crystal, method, remark, n-SBH [eV]
BaAg2(011) on a BaAl2O4(0001) substrate, ML-r²SCAN+rVV10 with HSE06 band edges, this method failed a lab check, 0.90
P63/mmc Hf(0001) on I-42d CaGeN2(001), ML-r²SCAN+rVV10 with HSE06 band edges, this method failed a lab check, 1.70
P63/mcm Hf5Si3(10-10) on P4/nmm BaHCl(001), ML-r²SCAN+rVV10 with HSE06 band edges, this method failed a lab check, 0.72
Al(100) on an YScO3(001) substrate, ML-r²SCAN+rVV10 with HSE06 band edges, this method failed a lab check, 2.20
Fm-3m Ag(100) on Pnma YF3(010), ML-r²SCAN+rVV10 with HSE06 band edges, this method failed a lab check, 3.38
Au(111) on a PtF4(010) substrate, ML-r²SCAN+rVV10 with HSE06 band edges, this method failed a lab check, 1.13
Au(111) on an In2Ge2O7(110) substrate, ML-r²SCAN+rVV10 with HSE06 band edges, this method failed a lab check, 0.71
ZrGe(010) on a tetragonal BaTiO3(210) substrate, ML-r²SCAN+rVV10 with HSE06 band edges, this method failed a lab check, 0.11
MoN(10-10) on an YF3(010) substrate, ML-r²SCAN+rVV10 with HSE06 band edges, this method failed a lab check, 3.33
IrSi(101) on an InP(110) substrate, ML-r²SCAN+rVV10 with HSE06 band edges, this method failed a lab check, 0.33
Mg(0001) on a Lu2WO6(001) substrate, ML-r²SCAN+rVV10 with HSE06 band edges, this method failed a lab check, 0.45
P6222 TaGe2(10-10) on Pnma Sb2Se3(100), ML-r²SCAN+rVV10 with HSE06 band edges, this method failed a lab check, 0.46
P4/mmm Sr2Nb5O9(001) on I4/mmm Rb2CaH4(001), ML-r²SCAN+rVV10 with HSE06 band edges, this method failed a lab check, 0.97
Pm-3m FeCo(110) on C2/c MgGeO3(110), ML-r²SCAN+rVV10 with HSE06 band edges, this method failed a lab check, 0.65
Fm-3m YSe(100) on P4/nmm LaCuOS(001), ML-r²SCAN+rVV10 with HSE06 band edges, this method failed a lab check, 1.01
Pm-3m RuAl(100) on P3121 BiPO4(10-10), ML-r²SCAN+rVV10 with HSE06 band edges, this method failed a lab check, 1.95
WSi2(001) on a SrSnO3(010) substrate, ML-r²SCAN+rVV10 with HSE06 band edges, this method failed a lab check, 0.22
ScPd3(110) on a Ga2AsP(100) [zincblende (110)] substrate, ML-r²SCAN+rVV10 with HSE06 band edges, this method failed a lab check, 1.18
NiAl(111) on a Ho2O2Se(0001) substrate, ML-r²SCAN+rVV10 with HSE06 band edges, this method failed a lab check; 4f levels left out, 1.18
Fm-3m ScB12(110) on R-3m Bi2Te3(0001), ML-r²SCAN+rVV10 with HSE06 band edges, this method failed a lab check, -0.63
Pd4S(001) on a Te(10-10) substrate, ML-r²SCAN+rVV10 with HSE06 band edges, this method failed a lab check, 0.35
Cs(110) on a Cu2GeS3(010) substrate, ML-r²SCAN+rVV10 with HSE06 band edges, this method failed a lab check, 0.22
Co2AlSi2(11-20) on an AlN(10-10) substrate, ML-r²SCAN+rVV10 with HSE06 band edges, this method failed a lab check, 2.79
SrRuO3(100) on an YAlO3(110) substrate, ML-r²SCAN+rVV10 with HSE06 band edges, this method failed a lab check, 4.38
"W5Si3(101) on a HgF2(111) substrate, fit 2", ML-r²SCAN+rVV10 with HSE06 band edges, this method failed a lab check, -0.18
VRh3(100) on an InGaO3(0001) substrate, ML-r²SCAN+rVV10 with HSE06 band edges, this method failed a lab check, -0.01
ZrPtGe(001) on a SrMg2Sb2(0001) substrate, ML-r²SCAN+rVV10 with HSE06 band edges, this method failed a lab check, 0.58
Fm-3m Au(111) on I-42d CaGeN2(001), ML-r²SCAN+rVV10 with HSE06 band edges, this method failed a lab check, 2.82
NbC(100) on a Si2N2O(010) substrate, ML-r²SCAN+rVV10 with HSE06 band edges, this method failed a lab check, 4.12
"CuAl2(101) on a MgMoN2(10-10) substrate, fit 2", ML-r²SCAN+rVV10 with HSE06 band edges, this method failed a lab check, 1.39
In(110) on a Dy2O3(110) substrate, ML-r²SCAN+rVV10 with HSE06 band edges, this method failed a lab check; 4f levels left out, 1.73
1T'-MoTe2(001) on a SrTiO3(100) substrate, ML-r²SCAN+rVV10 with HSE06 band edges, this method failed a lab check, 1.41